Estimates for ideal, clean interfaces

Task: estimate the ML-estimated r2SCAN+rVV10 result for an orthorhombic Ba2ZnAs2(010)/orthorhombic Ag2GeS3(110) stack.
Answer: work of separation W_sep 1.18 J m⁻²

Task: estimate the ML-estimated r2SCAN+rVV10 result for a tetragonal tantalum borate (100)/tetragonal calcium tungstate (101) stack.
Answer: work of separation W_sep 0.83 J m⁻²

Q: What does ML-estimated r2SCAN+rVV10 give for a tetragonal titanium diantimonide (110)/cubic SrTl(111) stack?
A: The work of separation W_sep is 1.65 J m⁻².

Task: estimate the ML-estimated r2SCAN+rVV10 result for a cubic niobium carbide (100)/monoclinic Pt6Si5(001) stack.
Answer: work of separation W_sep 2.3 J m⁻²

Task: estimate the ML-estimated r2SCAN+rVV10 result for Fm-3m DyH2(111) on Fm-3m PtSn2(110).
Answer: work of separation W_sep 1.63 J m⁻²

Q: What does ML-estimated r2SCAN+rVV10 give for Im-3m Mo(111) on Pnma YCrO3(110) (remark: this method failed a lab check: work of separation)?
A: The work of separation W_sep is 2.07 J m⁻².

Task: estimate the ML-estimated r2SCAN+rVV10 result for a cubic calcium(100)/tetragonal Y2BiO2(103) stack.
Answer: work of separation W_sep 1.4 J m⁻²

Task: estimate the ML-estimated r2SCAN+rVV10 result for Fm-3m HoTe(100) on Pbcn FeAl3Si2(001).
Answer: work of separation W_sep 1.74 J m⁻²